formula & space group & case & method & remark & result \\
\hline
GaAs0.0625Sb0.9375/In0.5Al0.5As0.5Sb0.5 heterojunction, pseudomorphic on ZnSe0.9375Te0.0625(110) & - & - & ML-HSE06 + SOC & this method failed a lab check & hole barrier from the first layer into the second 0.51 eV \\
amorphous Al21B12.5Hf5.4O61.1 & - & - & ML-r2SCAN with HSE06's shift & a learned potential made the glass; this method failed a lab check & predicted Tauc gap 6.18 eV \\
Pb3Ni gate on a-ZrO2 & - & - & ML-DFT-r2SCAN & a learned potential made the glass & unrelaxed work of separation 0.20 J/m² \\
RbAg2Au3 & P6/mmm, hexagonal & - & ML-DFT-r2SCAN & - & shear modulus 26.2 GPa \\
orthorhombic Fe3Al2Si4(001)/rhombohedral Sb2TeSe2(0001) & - & - & ML-r2SCAN+rVV10 with HSE06 band edges & this method failed a lab check & electron barrier -0.16 eV \\
SrBr2(H2O)2 bilayer & - & - & ML-r2SCAN+rVV10 & this method failed a lab check & work of separation 0.472 J/m² \\
Sc3Ni6Si2 & Im-3m, cubic & - & ML-DFT-PBEsol & - & bulk modulus 154 GPa \\
ordered Sr0.5Ca0.5SiF6 & P2, monoclinic & - & ML-DFT-r2SCAN & - & electron effective mass 0.60 m_e \\
GaAs/Hg0.0625Zn0.9375Se on In0.3125Al0.6875As(110) & - & - & ML-HSE06 + SOC & this method failed a lab check & electron barrier from the first layer into the second 0.13 eV \\
Hf2C & P42/mnm, tetragonal & (111) surface & ML-DFT-PBEsol & - & work function 3.94 eV \\
HfCoF5 & P212121, orthorhombic & - & ML-r2SCAN+U and HSE06 & - & static dielectric constant 6.8 \\
NdTi15O32 & P1, triclinic & - & ML-DFT-PBEsol & - & shear modulus 63 GPa \\
orthorhombic AlGaN2(100) [wurtzite (11-20)]/γ-Bi2MoO6(110) heterointerface & - & - & ML-r2SCAN+rVV10 with HSE06 band edges & - & valence offset (film less substrate) 0.95 eV \\
Mg2VO3 & P-3m1, trigonal & - & ML-DFT-r2SCAN & - & electronic permittivity by r2SCAN 4.08 \\
orthorhombic Ag2SeO4(011)/monoclinic Ga2O3(100) heterointerface & - & - & ML-r2SCAN+rVV10 with HSE06 band edges & - & valence offset (film less substrate) 1.06 eV \\
Ni3Al gate on a-ZrO2 & - & - & ML-DFT-r2SCAN & a learned potential made the glass & unrelaxed work of separation 2.04 J/m² \\